# Surrogate-model predictions (not simulated directly)

ML-r2SCAN run on CuFeGaO4 [No. 14] finished: estimated VBM–CBM gap = 0.84 eV
ML-r2SCAN+rVV10 with HSE06 band edges run on Im-3m Na(110) on P-3m1 Ge2Sb2Te5(0001) (remark: this method failed a lab check) finished: ΦBn = -0.23 eV
ML-r2SCAN+rVV10 run on Sb–B–Se glass (19 at.% Sb, 69 at.% B and 12 at.% Se) (remark: a learned potential made the glass) finished: formation energy relative to the pure elements = 0.06 eV/atom
ML-r2SCAN run on RhTe on Si(110) finished: interface energy E_int = -0.58 J m-2